CaTe3I (R-3m)
functional: ML-r2SCAN+SOC
r2SCAN E_g w/ SOC: 0.22 eV